A fitted model's guesses (not simulated directly):

With ML-r2SCAN meta-GGA, we obtain for Fe4Zn5Ag [P4/mmm] an imaginary dielectric function ε2 (interband only) at 5 eV of 7.19.
Calculations on ZrCo4Ti [F-43m] with ML-r2SCAN meta-GGA yield an imaginary dielectric function ε2 (interband only) at 5 eV of 8.9.
Calculations on rhombohedral Hf2Pt9Ga [No. 146] with ML-r2SCAN meta-GGA yield an imaginary dielectric function ε2 (interband only) at 5 eV of 10.4.
Calculations on orthorhombic PtAl5Ge6 [No. 65] with ML-r2SCAN meta-GGA yield an imaginary dielectric function ε2 (interband only) at 5 eV of 8.48.
Calculations on orthorhombic TiRh5Au6 [No. 65] with ML-r2SCAN meta-GGA yield an imaginary dielectric function ε2 (interband only) at 5 eV of 5.49.
With ML-r2SCAN meta-GGA, we obtain for trigonal Al2Co2NiIrPt4 [No. 156] an imaginary dielectric function ε2 (interband only) at 5 eV of 6.74.
With ML-r2SCAN meta-GGA, we obtain for Ba2Sn6Ga3 [P-62m] an imaginary dielectric function ε2 (interband only) at 5 eV of 4.64.
Calculations on orthorhombic Er3Si2Sn2Pd8 [No. 36] with ML-r2SCAN meta-GGA yield an imaginary dielectric function ε2 (interband only) at 5 eV of 7.57.
Calculations on hexagonal CaYIn [No. 194] with ML-r2SCAN meta-GGA yield an imaginary dielectric function ε2 (interband only) at 5 eV of 5.88.
Calculations on tetragonal YZr2Al2 [No. 139] with ML-r2SCAN meta-GGA yield an imaginary dielectric function ε2 (interband only) at 5 eV of 7.32.
Calculations on triclinic ZrTa3B4 [No. 2] with ML-r2SCAN meta-GGA yield an imaginary dielectric function ε2 (interband only) at 5 eV of 11.8.
Calculations on monoclinic Hf2NbAu6 [No. 12] with ML-r2SCAN+rVV10 yield an imaginary dielectric function ε2 (interband only) at 5 eV of 11.3.
With ML-r2SCAN meta-GGA, we obtain for monoclinic MgPtAu [No. 5] an imaginary dielectric function ε2 (interband only) at 5 eV of 5.56.
Calculations on SrPt5Cd7 [Imm2] with ML-r2SCAN meta-GGA yield an imaginary dielectric function ε2 (interband only) at 5 eV of 4.97.
With ML-r2SCAN meta-GGA, we obtain for tetragonal Ba2Pt3SnGe4 [No. 115] an imaginary dielectric function ε2 (interband only) at 5 eV of 7.66.
With ML-r2SCAN meta-GGA, we obtain for tetragonal CaAu4In6 [No. 121] an imaginary dielectric function ε2 (interband only) at 5 eV of 3.35.
With ML-r2SCAN meta-GGA, we obtain for WRu2Pt4 [C2/m] an imaginary dielectric function ε2 (interband only) at 5 eV of 6.97.
With ML-r2SCAN meta-GGA, we obtain for trigonal KSrGa2In2 [No. 164] an imaginary dielectric function ε2 (interband only) at 5 eV of 4.48.
With ML-r2SCAN meta-GGA, we obtain for orthorhombic MgSc3Co3Cu4 [No. 40] an imaginary dielectric function ε2 (interband only) at 5 eV of 6.70.
With ML-r2SCAN meta-GGA, we obtain for hexagonal Mg14ZrPt [No. 187] an imaginary dielectric function ε2 (interband only) at 5 eV of 1.84.
With ML-r2SCAN meta-GGA, we obtain for Ca2HfZrCu2 [R-3m] an imaginary dielectric function ε2 (interband only) at 5 eV of 5.34.
Calculations on hexagonal TiAg2 [No. 191] with ML-r2SCAN meta-GGA yield an imaginary dielectric function ε2 (interband only) at 5 eV of 6.39.
With ML-r2SCAN meta-GGA, we obtain for NbNi4Pt [F-43m] an imaginary dielectric function ε2 (interband only) at 5 eV of 8.22.
With ML-r2SCAN meta-GGA, we obtain for monoclinic Ge6Ag2In [No. 12] an imaginary dielectric function ε2 (interband only) at 5 eV of 7.35.